The (010) surface of SrB$_3$O$_5$(OH) in Pna2$_1$ (from the bulk band edges) was studied in ML-HSE06 hybrid DFT, where its ionization energy equals 7.89 eV.
Within ML-r2SCAN+rVV10 with HSE06 band edges, ScPd$_3$(110) [Pm$\bar{3}$m] on top of GaN(110) [F$\bar{4}$3m] (remark: this method failed a lab check) is found to have an electron barrier of 1.04 eV.